Crystal & Symmetry & Functional & Net magnetic moment [μB per atom] \\
\hline
EuFeSnMo3O12 & #62 & ML-r2SCANh & 0.268 \\